compound & space group & method & result \\
\hline
AlGeTi & P4/nmm & ML-DFT (r2SCAN) & bare plasma frequency ω$_{pl}$ 3.59 eV \\
Cu$_{8}$LaNdPd$_{4}$ & P4$_{2}$/mnm & ML-r2SCAN, from the Fermi surface & ⟨ω$_{p}$⟩ 3.74 eV \\
Na8Ca8AsP3 & P-6m2 & ML-DFT (r2SCAN) & bare plasma frequency ω$_{pl}$ 2.47 eV \\
Au$_{6}$Mg$_{5}$Pt & Immm & ML-DFT (r2SCAN) & bare plasma frequency ω$_{pl}$ 6.49 eV \\
NTiV$_{4}$Zn$_{2}$ & P$\bar{3}$m1 & ML-DFT (r2SCAN) & bare plasma frequency ω$_{pl}$ 2.05 eV \\
Rh$_{4}$RuV$_{3}$ & P4/mmm & ML-DFT (r2SCAN) & bare plasma frequency ω$_{pl}$ 4.73 eV \\
CrLa$_{3}$N$_{6}$Ti & Cm & ML-r2SCAN, from the Fermi surface & ⟨ω$_{p}$⟩ 1.25 eV \\
Nb$_{2}$PTe$_{6}$ & P$\bar{1}$ & ML-r2SCAN+rVV10 & bare plasma frequency ω$_{pl}$ 1.67 eV \\
Mg$_{2}$PtSi & R3m & ML-DFT (r2SCAN) & bare plasma frequency ω$_{pl}$ 5.58 eV \\
HfS & P6$_{3}$/mmc & ML-DFT (r2SCAN) & bare plasma frequency ω$_{pl}$ 3.14 eV \\
Cu$_{4}$La$_{3}$Ni$_{2}$Pd$_{2}$ & P4$_{2}$/mnm & ML-DFT (r2SCAN) & bare plasma frequency ω$_{pl}$ 3.01 eV \\
Au$_{3}$C$_{2}$NV$_{6}$Y$_{3}$ & Amm2 & ML-DFT (r2SCAN) & bare plasma frequency ω$_{pl}$ 1.90 eV \\
Cr$_{8}$La$_{2}$MnN$_{3}$Ru & P4/mmm & ML-DFT (r2SCAN) & bare plasma frequency ω$_{pl}$ 2.31 eV \\
Al$_{5}$In$_{8}$Pt$_{2}$Rh$_{14}$ & I4/mmm & ML-DFT (r2SCAN) & bare plasma frequency ω$_{pl}$ 3.93 eV \\
C$_{4}$CsO$_{4}$Ti$_{6}$ & P2$_{1}$/m & ML-DFT (r2SCAN) & bare plasma frequency ω$_{pl}$ 2.42 eV \\
Fe$_{2}$Ga$_{3}$Li$_{4}$MgNi$_{5}$ & Pmmn & ML-DFT (r2SCAN) & bare plasma frequency ω$_{pl}$ 3.41 eV \\